Estimated by a model fitted to DFT

ML-estimated r2SCAN+rVV10 run on Pb(111) (Fm-3m)/V₃Sn(111) (Pm-3n) finished: interface separation energy = 2.3 J m⁻²
ML-estimated r2SCAN+rVV10 run on P4/mmm NbIr(100) on P63/mcm Zr5Ge3(10-10) finished: interface separation energy = 4.9 J m⁻²